Output of a DFT surrogate for known or invented materials (not calculations):

With ML-r2SCAN shifted to the HSE06 gap, we obtain for BaFeOS in Cmc21 a birefringence Δn at 589 nm of 0.238. Calculations on Sr6La2LuV3O18 in P-1 with ML-r2SCAN shifted to the HSE06 gap yield an estimated offset of the absorption onset above the band gap of 0.100 eV.